Calculated results with some random noise added

Calculations on the complex formed by barium incorporated on the hafnium sublattice and calcium incorporated on the hafnium sublattice in monoclinic hafnium oxide (space group P2_1/c) with approximate HSE06 (remark: the host may rearrange around Ba_Hf–Ca_Hf(+1); a lower state of Ba_Hf–Ca_Hf(+1) may be missing; the host may rearrange around Ba_Hf(+1); a lower state of Ba_Hf(+1) may be missing; the host may rearrange around Ca_Hf(0)) yield an E_bind for Fermi level at the host's own trapped hole's level (positive if bound) of 1.63 eV.
Calculations on the complex formed by fluorine incorporated on the oxygen sublattice and an aluminum vacancy in alpha-alumina with approximate HSE06 (remark: v_Al can rearrange into a lower defect) yield an E_bind for F_O^• + V_Al′ → (F_O-V_Al)^× (positive if bound) of 1.64 eV.
Calculations on B on Si's site next to interstitial O in β-Si3N4 (space group P63/m) with approximate HSE06 (remark: B_Si–O_i can rearrange into a lower defect; the host may rearrange around O_i(-2)) yield an E_bind for Fermi energy at mid-gap (positive if bound) of -0.03 eV.